Machine-learning estimates, not calculations

Within estimated r2SCAN+rVV10, a Sn(100)/ZrO2(−111) (baddeleyite type) stack (remark: this method failed a lab check: a work of adhesion's change between two substrates) is found to have an interfacial work of separation of 0.56 J m-2.

Within estimated r2SCAN+rVV10, Au(111) (Fm-3m)/PbBr2(100) (Pnma) (remark: this method failed a lab check: work of separation) is found to have an interfacial work of separation of 0.36 J m-2.

RhTe(10-10) (P63/mmc)/Nb2O5(100) (C2/c) was studied in estimated r2SCAN+rVV10 (remark: this method failed a lab check: work of separation), where its interfacial work of separation equals 0.33 J m-2.

Within estimated r2SCAN+rVV10, ZrN(100) (Fm-3m)/SrPo(100) (Fm-3m) (remark: this method failed a lab check: work of separation) is found to have an interfacial work of separation of 0.79 J m-2.

NbO(110) (Pm-3m)/Ru(10-10) (P63/mmc) was studied in estimated r2SCAN+rVV10, where its interfacial work of separation equals 3.11 J m-2.

TmAu(100) (Pm-3m)/Mo3Te4(10-11) (R-3) was studied in estimated r2SCAN+rVV10, where its interfacial work of separation equals 2.31 J m-2.

a Rh(111)/TiSi2(001) (C49 type) stack was studied in estimated r2SCAN+rVV10 (remark: this method has passed no lab check, and failed one on pairs that react), where its interfacial work of separation equals 4.92 J m-2.

Si3N4(10-10) (P63/m)/RuGa2(111) (Fddd) was studied in estimated r2SCAN+rVV10, where its interfacial work of separation equals 2.18 J m-2.

P-3m1 PtTe2(0001) on P6/mmm SrPd5(0001) was studied in estimated r2SCAN+rVV10, where its interfacial work of separation equals 1.95 J m-2.

Within estimated r2SCAN+rVV10, ZrTe(10-10) (P-6m2)/LaScO3(001) (Pnma) (remark: this method failed a lab check: work of separation) is found to have an interfacial work of separation of 0.47 J m-2.

MgIn2S4(100) (Fd-3m)/MoO3(100) (Pnma) was studied in estimated r2SCAN+rVV10, where its interfacial work of separation equals 0.18 J m-2.

Ti8C5(0001) (R-3m)/Pa(110) (I4/mmm) was studied in estimated r2SCAN+rVV10, where its interfacial work of separation equals 4.31 J m-2.